Output of a DFT surrogate for real and hypothetical materials.

At the ML-r2SCAN+rVV10 level, HfTi3N (space group Pm-3m) shows a predicted band gap of 0.00 eV.
According to ML-r2SCAN+rVV10, orthorhombic K₂Al₂In₂GaSb (space group No. 57) has a plasma frequency of 1.74 eV.
At the ML-HSE06 + SOC level, the ZnCdSe (Zn fraction 0.5625)/Hg₀.₁₈₇₅Cd₀.₀₆₂₅Mg₀.₇₅Se interface, strained to Zn₀.₆₂₅Cd₀.₃₇₅Se (001) (remark: this method failed a lab check) shows an electron barrier from the first layer into the second of 0.13 eV.
According to ML-r²SCAN, trigonal Y₂Cu₈Si₃Ir₂ (space group No. 156) has a predicted band gap of 0.00 eV.